Approximate values from a learned model.

| Crystal | Space group | Case | Method | Remark | Result |
|---|---|---|---|---|---|
| melt-quenched amorphous Ge30.3Ta2.6O67.1 | - | - | ML-HSE06 | a learned potential made the glass | predicted electronic gap counting tail states 4.89 eV |
| AgMg2AlSe4 | #8 | phosphorus substitutional on selenium | an ML model of the study of a defect (r2SCAN+rVV10, against HSE06's band edges) | further charges may be stable | ΔHf of the defect at EF = E_VBM + Eg/2 in its most favorable growth limit 1.14 eV |
| LiBaPt | Cmcm | (001) surface | ML-r2SCAN+rVV10 | - | work function 2.54 eV |
| TaV4C5(1 0 3) | #87 | - | ML-r2SCAN | - | work function 4.04 eV |
| GaNi4Pd | #12 | - | ML-HSE06 | - | predicted electronic band gap 0.00 eV |
| melt-quenched amorphous gallium-silicon-arsenic-tellurium (83 at.% Ga, 3 at.% Si, 6 at.% As and 8 at.% Te) | - | - | ML-r2SCAN+D3 | a learned potential made the glass | ΔEf -0.41 eV per atom |
| BaO(100) on top of LiI(110), lattice match 2 | - | - | ML-r2SCAN+rVV10 with HSE06 band edges | - | valence-band edge of BaO above that of LiI 0.89 eV |
| amorphous Ta44As28Y22P6 oxynitride with 49% N | - | - | ML-r2SCAN | a learned potential made the glass | total dielectric constant (electronic + ionic) 20.1 |
| Na3Tl3CaBr8 | #166 | - | ML-r2SCAN+rVV10 | - | predicted electronic band gap 3.48 eV |
| largely disordered BeW electrode on a-ZrO2 | - | - | ML-r2SCAN | a learned potential made the glass | unrelaxed Wad 3.45 J/m2 |
| Y2MgSiC | #123 | - | ML-HSE06 | - | predicted electronic band gap 0.00 eV |
| monolayer Bi2Se3/ZrN(100) | - | - | ML-r2SCAN+rVV10 | - | work per unit area to rigidly separate the interface 1.71 J/m2 |